Neural-network predictions:

* WCo2 (#12), (20-1) facet: ML-DFT (PBEsol) work function 5.0 eV